Approximate values: calculated results with some random noise added.

As for Pm-3m Ti3AlN(110) on F-43m ZnSe(110) (remark: this method failed a lab check: a barrier's change between two metals on one substrate), the Φ$_{Bn}$ with approximate r2SCAN+rVV10 with HSE06 band edges comes out at 0.45 eV.
For the interface between amorphous Y$_{0.6}$P$_{0.4}$O$_{1.9}$ and 4H-SiC (remark: a learned potential made the glass), the approximate r2SCAN with hybrid band edges valence band offset (barrier for holes) is 2.69 eV.
What does approximate HSE06 give for the migration energy barrier E$_m$ parallel to the (0 0 1) plane of Mn diffusing interstitially in bulk 2H-tungsten diselenide (P6$_3$/mmc, charge state +2, unpaired electrons: 5)? 0.74 eV.
For a vertical Bi$_2$Te$_3$/In2Se3-oct heterostructure of monolayers (remark: this method failed a lab check: barrier for holes), the hole barrier from In$_2$Se$_3$-oct into Bi$_2$Te$_3$ at the approximate r2SCAN+rVV10 with HSE06 band edges level of theory is about -1.41 eV.
In the approximate r2SCAN+rVV10 with HSE06 band edges description of I41/a CaZnF4(112) on F-43m BeS(110), the electron barrier from BeS into CaZnF$_4$ is 0.2 eV.
Next is NbPd$_3$/Si(111) (remark: this method failed its lab check), where approximate r2SCAN with HSE06 band edges puts the Φ$_{Bn}$ at 0.87 eV.
With the approximate r2SCAN+rVV10 with HSE06 band edges functional, the electron barrier from PtTe$_2$ into MoTeS for a vertical MoTeS/PtTe$_2$ heterostructure of monolayers (remark: unreliable, as it has next to no gap) works out to -0.17 eV.
Approximate r2SCAN predicts the double acceptor level (1-/2-) above E$_v$ for the Zn-In pair ($\mathrm{Zn_{Sn}}$–$\mathrm{In_{Sn}}$) in rutile tin dioxide (remark: the host may rearrange around In_Sn–Zn_Sn(-1)) to be 0.18 eV.
Our approximate HSE06 estimate of the transition level (0/2-) below E$_c$ for the N-F pair ($\mathrm{N_{O}}$–$\mathrm{F_{O}}$) in zircon (ZrSiO$_4$) (remark: the host may rearrange around F_O–N_O(-2)) is 0.79 eV.
In this work, the double donor level (2+/1+) below E$_c$ for the Si-C pair ($\mathrm{Si_{Ga}}$–$\mathrm{C_{Ga}}$) in wurtzite gallium nitride (P6$_3$mc) at the approximate HSE06 level is 0.9 eV.
Entry for a trigonal Si$_3$N$_4$(10$\bar{1}$0)/orthorhombic GdScO$_3$(100) stack (remark: 4f levels left out): approximate r2SCAN+rVV10 with HSE06 band edges electron barrier from GdScO$_3$ into Si$_3$N$_4$ = about 1.92 eV.
Checked the approximate HSE06 binding energy E$_b$ for neutral pair from neutral constituents (energy released on pairing) for the vacancy-vacancy pair ($\mathrm{Va_{Si}}$–$\mathrm{Va_{O}}$) in orthorhombic disilicon dinitride oxide (Cmc2$_1$) (remark: v_Si can rearrange into a lower defect) and got 2.77 eV.
For the vacancy-Sr pair ($\mathrm{Va_{O}}$–$\mathrm{Sr_{La}}$) in rhombohedral lanthanum aluminate (R$\bar{3}$c), approximate HSE06 gives the binding energy E$_b$ for neutral pair from neutral constituents (energy released on pairing) as about 4.12 eV.
Checked the approximate HSE06 binding energy E$_b$ for neutral pair from neutral constituents (energy released on pairing) for the Zn-C pair ($\mathrm{Zn_{In}}$–$\mathrm{C_{P}}$) in ZB indium phosphide and got 0.42 eV.
Going by approximate HSE06, the binding energy E$_b$ for $\mathrm{Ge_{Al}}$ (q = -1) + $\mathrm{N_{O}}$ (q = -1) -> ($\mathrm{Ge_{Al}}$–$\mathrm{N_{O}}$) (q = -2) (energy released on pairing) for the N-Ge pair ($\mathrm{N_{O}}$–$\mathrm{Ge_{Al}}$) in α-alumina (R$\bar{3}$c) should be -0.34 eV.
Approximate r2SCAN puts the minimum energy found with respect to the nearest pair for charge 0 and defect–defect distance 5.44 Å for the Cl-Ag pair ($\mathrm{Cl_{Te}}$–$\mathrm{Ag_{Cd}}$) in zincblende cadmium telluride (F$\bar{4}$3m) at about 0.24 eV.
Within approximate r2SCAN, the ΔG$_{seg}$ at grain boundaries for B in Au at 500 K comes to about -0.16 eV.
This section concerns C diffusing interstitially in zincblende aluminum arsenide (F$\bar{4}$3m, charge state 0, unpaired electrons: 2) (remark: The search reached its limit of time before it had tried every likely hop, so a lower path is likelier than usual; If the spin changes on the way, to 0 unpaired electrons, the barrier in r2SCAN could be as low as 0.93 eV; If the spin changes on the way, to 0 unpaired electrons, the barrier in HSE06 could be as low as 0.80 eV), whose energy barrier for three-dimensional migration in approximate HSE06 is about 1.03 eV.
